Surrogate-model predictions

CuAlS$_{2}$(110) covered by CdP$_{2}$(100) by ML-estimated r²SCAN+rVV10 => work of separation 0.79 J m-2
P4/mmm FePt(100) on P3121 GeO2(10-10) by ML-estimated r²SCAN+rVV10 (remark: this method failed a lab check: work of separation) => work of separation 2.41 J m-2
IrSi(101) covered by TaSi$_{2}$(0001) by ML-estimated r²SCAN+rVV10 => work of separation 3.54 J m-2
PtP$_{2}$(100) covered by YSe(100) by ML-estimated r²SCAN+rVV10 (remark: this method failed a lab check: work of separation) => work of separation 2.49 J m-2